Formula	Space group	Case	Theory	Remark	Result
cubic F6 Pd1 Rb2	Fm-3m, no. 225	barium substituting for rubidium	ML-HSE06 hybrid DFT	further charges may be stable	transition level above valence band (+1/0) 3.17 eV
rhombohedral F6 In1 Mg1 Na1	R3m, no. 160	-	ML-r2SCAN+rVV10	-	hole mass 11.5 m_e
GaAs0.375Sb0.625/Al0.6875Ga0.3125As0.375P0.625 heterojunction, pseudomorphic on InP(001)	-	-	ML-HSE06 with spin–orbit coupling	this method failed a lab check	electron barrier from the first layer into the second -0.10 eV
triclinic Ge1 Se1	P1, no. 1	chlorine substituting for selenium	ML-HSE06 hybrid DFT	further charges may be stable	transition level above valence band (+1/0) 0.95 eV
AgMgF4	Cc	-	ML-r2SCAN+rVV10	-	energy of formation -2.57 eV/atom
tetragonal Bi2 Mg1 O11 V3 Zr1	I-4, no. 82	-	ML-r2SCAN+U	-	shear modulus 63 GPa
Zn (0001)/O-terminated PdCoO2 (0001) interface	-	-	ML-r2SCAN+rVV10	this method failed a lab check	work of separation 2.39 J/m²
Hf3NbRe8Pd4Ru10I4	I4/mmm	-	ML-r2SCAN meta-GGA	-	energy of formation -0.32 eV/atom
C10H16O5	P1	(010) surface, from the bulk band edges	ML-HSE06 hybrid DFT	-	ionization energy 6.57 eV
In2O3–GeO2–HfO2 glass (86.9 mol% In2O3, 9.3 mol% GeO2, 3.7 mol% HfO2)	-	-	ML-r2SCAN+rVV10	a learned potential made the glass	Young's modulus 108 GPa
Ir3Pd/a-HfO2 stack	-	-	ML-r2SCAN meta-GGA	a learned potential made the glass; this method failed a lab check	effective work function 4.75 eV
TaNbO5	I-4m2	-	ML-HSE06 hybrid DFT	-	estimated band gap 3.44 eV
amorphous As28In54Se18	-	-	ML-r2SCAN+rVV10	a learned potential made the glass	Young's modulus 43.4 GPa
monoclinic As2 O9 S2	P21/c, no. 14	niobium substituting for arsenic, under the most favorable growth conditions for the defect	ML-r2SCAN+rVV10 with HSE06 band edges	further charges may be stable	formation energy with Fermi level in mid gap 2.61 eV
tetragonal C4 Sc1 V4	I4/m, no. 87	-	ML-r2SCAN meta-GGA	-	plasma frequency 3.40 eV
orthorhombic Rh2 Si1 Th6	Immm, no. 71	neutral thorium vacancy defect, Th-rich limit	ML-r2SCAN meta-GGA	-	defect formation energy 2.02 eV
W	Pm-3n	dilute Ga solute	ML-r2SCAN meta-GGA	-	heat of solution from its element 0.50 eV
trigonal O6 Rb1 Rh1 Te1	P312, no. 149	-	ML-HSE06 hybrid DFT	-	estimated band gap 1.83 eV
Zr79Ga21 glass (at.%)	-	-	ML-r2SCAN meta-GGA	a learned potential made the glass	formation energy -0.16 eV/atom
rhombohedral Li1 Mn2 O6 Sb1	R3, no. 146	-	ML-r2SCAN+U	-	hole mass 1.48 m_e
amorphous SiO2/HfO2 stack with an oxide layer whose cations are 50% cesium and 50% gadolinium	-	-	ML-r2SCAN meta-GGA	a learned potential made the glass; this method failed a lab check; the HfO2 is largely crystalline	threshold shift -1.185 V
film of Lu3Si5 on α-Ga2O3 (0001)	-	-	ML-r2SCAN meta-GGA	-	interface energy -4.51 J/m²
tetragonal Ba6 P3 Sb1(1 1 0) slab	I-42d, no. 122	from the bulk band edges	ML-r2SCAN meta-GGA	-	ionization energy 2.98 eV
P63/mmc V2AlC(0001) on Pm-3m BaSnO3(100)	-	-	ML-r2SCAN+rVV10 with HSE06 band edges	this method failed a lab check	electron barrier -0.74 eV